Estimates only: a machine-learned model predicted what each named method would give, and no value below is a calculation or measurement. Some random noise has been added.

Note that the ML-r2SCAN segregation energy (final minus initial energy as the dopant leaves the semiconductor interior for the best interface site) for a single Al atom replacing Si at the La/Si(111) interface (remark: an idealized interface) is -0.93 eV.
The entry for Se at a site normally held by Si at the buried interface of ZrSi2-covered SiGe(001) (remark: an idealized interface) records the ML-r2SCAN interface segregation energy as -2.3 eV.
Going by ML-r2SCAN, the segregation energy (minimum dopant energy over interface sites minus its energy within the semiconductor) for an extra Zr atom between lattice sites placed at the Na-on-SiGe(110) interface (remark: an idealized interface) should be -1.9 eV.
The ML-r2SCAN functional places the segregation energy (minimum dopant energy over interface sites minus its energy within the semiconductor) for C occupying one Ge site at the interface that Ge(001) forms with Au (remark: an idealized interface) at -0.6 eV.
The ML-r2SCAN number for the segregation energy (minimum dopant energy over interface sites minus its energy within the semiconductor) of an interstitial Sc atom at the interface that Si(001) forms with NbNi3 (remark: an idealized interface) is -3.0 eV.
For PtGa2 on SiGe(110) with an extra Na atom between lattice sites at the interface (remark: an idealized interface), we find the ML-r2SCAN interfacial dopant segregation energy to be -2.0 eV.
Method: ML-r2SCAN; property: energy of segregation (dopant at the optimal interface site minus dopant in the semiconductor); structure: a single C atom replacing Si at the interface between K and SiGe(110) (remark: an idealized interface); value: -0.80 eV.
ML-r2SCAN energy of segregation (dopant at the optimal interface site minus dopant in the semiconductor) for Sn on a host lattice site at the interface that Ge(001) forms with RhGe (MnP type) (remark: an idealized interface): about -0.4 eV.
Turning to Sn substituting for Si at the Si(110) face beneath a layer of NiAl (remark: an idealized interface), the ML-r2SCAN interface segregation energy amounts to about -0.53 eV.
Evaluating the minimum segregation energy (interface minus semiconductor interior, at the most favourable site) for Be occupying one Si site at the Si(001) face beneath a layer of Yb (remark: an idealized interface) with ML-r2SCAN gives about -1.40 eV.
According to ML-r2SCAN, the dopant segregation energy (best interface site relative to the semiconductor interior, negative if the interface is preferred) for an interstitial Hf atom where Sb meets SiGe(001) (remark: an idealized interface) equals -2.6 eV.
